Surrogate-model predictions

{"formula": "R3̄m RbLaS₂(0001) deposited on R3̄ NiTiO₃(0001)", "xc": "ML-predicted r2SCAN+rVV10", "ideal work of separation (W_sep) [J/m^2]": 0.77}
{"formula": "Cmcm NiB(010) deposited on P6/mmm LaCu₂(0001)", "xc": "ML-predicted r2SCAN+rVV10", "ideal work of separation (W_sep) [J/m^2]": 2.93}
{"formula": "I4/mmm TiH₂(101) deposited on I4/mcm CoSn₂(110)", "xc": "ML-predicted r2SCAN+rVV10", "ideal work of separation (W_sep) [J/m^2]": 1.49}
{"formula": "Cmcm SrSn(010) deposited on P6₃/mmc Tb(101̄1)", "xc": "ML-predicted r2SCAN+rVV10", "ideal work of separation (W_sep) [J/m^2]": 1.17}
{"formula": "P6̄m2 WC(101̄0) deposited on I4mm Pb₂ZrTiO₆(110) [perovskite (100)]", "xc": "ML-predicted r2SCAN+rVV10", "remark": "this method failed a lab check: work of separation", "ideal work of separation (W_sep) [J/m^2]": 1.4}
{"formula": "P6₃/mmc PtSn(101̄0) deposited on P6₃/mmc MoTe₂(0001)", "xc": "ML-predicted r2SCAN+rVV10", "remark": "this method failed a lab check: work of separation", "ideal work of separation (W_sep) [J/m^2]": 0.48}
{"formula": "P6₃/mmc V₂AlC(0001) deposited on F4̄3m LiAlSi(100)", "xc": "ML-predicted r2SCAN+rVV10", "remark": "this method failed a lab check: work of separation", "ideal work of separation (W_sep) [J/m^2]": 3.66}
{"formula": "Fm-3m LiI(100) on Fm-3m CrN(100)", "xc": "ML-predicted r2SCAN+rVV10", "ideal work of separation (W_sep) [J/m^2]": 0.48}